Values estimated by a neural network for known or invented materials:

formula & symmetry & case & theory & remark & result \\
\hline
aluminum monosulfide & R-3m, rhombohedral & S vacancy & ML-r2SCAN+rVV10 with HSE06 band edges & further charges may be stable & acceptor level (-/0) above E$_{v}$ 1.80 eV \\
GaSi$_{2}$As & Pmn2$_{1}$, orthorhombic & at 300 K & ML-r²SCAN & - & isotopically pure lattice thermal conductivity 52 W/(m·K) \\
potassium bromide & Fm-3m, cubic & (100) slab & ML-r²SCAN & - & VBM depth below vacuum 6.32 eV \\
RbPrZnTe$_{3}$ & Cmcm, orthorhombic & - & ML-r2SCAN+rVV10 & - & electron band mass 0.52 m₀ \\
Ag(001) on a Mo$_{2}$B(101) (CuAl2 type) substrate & - & - & ML-r2SCAN+rVV10 & this method failed a lab check & work of separation 2.75 J/m2 \\
SrTh$_{3}$As$_{4}$ & Pmmm, orthorhombic & - & ML-r2SCAN+rVV10 & - & estimated energy band gap 0.00 eV \\
LaY$_{2}$Al$_{9}$Ni$_{4}$ & Cm, monoclinic & - & ML-r²SCAN & - & ħω_p 3.31 eV \\
RbLuSe$_{2}$(10-14)/V$_{3}$S(110) interface & - & - & ML-r2SCAN+rVV10 & this method failed a lab check & work of separation 1.06 J/m2 \\
amorphous Ag$_{19}$Ba$_{18}$S$_{47}$Se$_{16}$ & - & - & ML-r2SCAN+rVV10 & a learned potential made the glass & formation energy per atom -0.66 eV per atom \\
Mg15Te4As6S2 & P21/m & - & ML-r2SCAN+rVV10 & - & effective hole mass 0.73 m₀ \\
amorphous Co$_{85}$P$_{10}$Zr$_{5}$ & - & - & ML-r²SCAN & a learned potential made the glass & material density 8.39 g/cm3 \\
Cu$_{6}$NbVTe$_{8}$ & P-42m, tetragonal & - & ML-evGW0 & - & estimated energy band gap 1.31 eV \\
amorphous AlLaHfO$_{x}$N$_{y}$ (Al:La:Hf = 72:16:12, O:N = 77:23) & - & - & ML-r2SCAN+rVV10 & a learned potential made the glass & E 139 GPa \\
MoFe$_{9}$Sb$_{3}$ & Ama2, orthorhombic & - & ML-r²SCAN & - & intrinsic resistivity at 300 K 84 μΩ cm \\
MnAuNbS4 & Imma & - & ML-r2SCAN+rVV10 & - & estimated energy band gap 0.00 eV \\
CuSn(AsO$_{4}$)$_{2}$ & P-1, triclinic & - & ML-r2SCAN+U and HSE06 & - & ε$_{inf}$ 3.37 \\
Zn2Br5P9 & I-4m2 & - & ML-r²SCAN & - & estimated energy band gap 2.35 eV \\
MgFe$_{4}$Ag$_{12}$O$_{36}$ & P1, triclinic & - & ML-r2SCAN+U & - & K$_{0}$ 81 GPa \\
Tm$_{2}$PdSi$_{3}$ & P6/mmm, hexagonal & - & ML-r²SCAN & - & intrinsic resistivity at 300 K 29.2 μΩ cm \\
amorphous Si$_{0.57}$Y$_{0.32}$Sr$_{0.08}$Ti$_{0.03}$O$_{1.76}$ & - & - & ML-r²SCAN & a learned potential made the glass & formation energy per atom -3.26 eV per atom \\
BaCr$_{2}$S$_{4}$ & Pmmn, orthorhombic & - & ML-r2SCAN and r2SCAN+rVV10 & - & low-frequency dielectric constant 11.2 \\
crystalline HfYC$_{2}$ gate on a-SiO$_{2}$ & - & - & ML-r²SCAN & a learned potential made the glass & work per unit area to separate the interface without relaxation 3.01 J/m2 \\
amorphous SiTiO$_{x}$N$_{y}$ (Si:Ti = 91:9, O:N = 72:28) & - & - & an ML model of a learned potential & - & mass density ρ$_{m}$ 2.57 g/cm3 \\
Cs$_{2}$Pb$_{2}$Se$_{3}$ & P2$_{1}$3, cubic & - & ML-r2SCAN+rVV10 & - & electron band mass 0.93 m₀ \\